Estimates for ideal, clean interfaces

* Ti(10-10) on PbS(111): ML-predicted r2SCAN+rVV10 (remark: this method failed a lab check: work of separation) W_sep 2.88 J/m²
* CoSi(100) on TaRu(110): ML-predicted r2SCAN+rVV10 W_sep 4.54 J/m²
* bcc W(110) on PdP2O6(010): ML-predicted r2SCAN+rVV10 (remark: this method failed a lab check: work of separation) W_sep 1.41 J/m²
* P42/n Hf3Ge(100) on P63/mmc Ti2AlN(0001): ML-predicted r2SCAN+rVV10 W_sep 3.81 J/m²
* Fm-3m Pt(100) on R-3m NaTmS2(10-14): ML-predicted r2SCAN+rVV10 (remark: this method failed a lab check: work of separation) W_sep 1.99 J/m²
* LaPd3(111) on PdCoO2(01-12): ML-predicted r2SCAN+rVV10 W_sep 2.17 J/m²
* BaNb7O9(001) on BaZnF4(010): ML-predicted r2SCAN+rVV10 (remark: this method failed a lab check: work of separation) W_sep 0.99 J/m²
* Ti(0001) on ScNi2(111): ML-predicted r2SCAN+rVV10 W_sep 5.21 J/m²
* Pt(100) on Zr9S2(001): ML-predicted r2SCAN+rVV10 W_sep 6.17 J/m²
* LaPt2(100) on CuSbS2(001): ML-predicted r2SCAN+rVV10 (remark: this method failed a lab check: work of separation) W_sep 2.27 J/m²
* GaP(110) on BaSiN2(010): ML-predicted r2SCAN+rVV10 W_sep 0.5 J/m²
* R-3m PdCoO2(0001) on R-3m CsICl2(12-32): ML-predicted r2SCAN+rVV10 (remark: this method failed a lab check: work of separation) W_sep 1.67 J/m²
* LaYO3(100) on Ag3PO4(110): ML-predicted r2SCAN+rVV10 W_sep 1.27 J/m²
* HoTe(100) on Ti3AlC(100): ML-predicted r2SCAN+rVV10 W_sep 2.24 J/m²
* ZrRu(110) on PrH2(111): ML-predicted r2SCAN+rVV10 W_sep 2.31 J/m²
* CoGe(001) on Sc3InN(110): ML-predicted r2SCAN+rVV10 W_sep 3.37 J/m²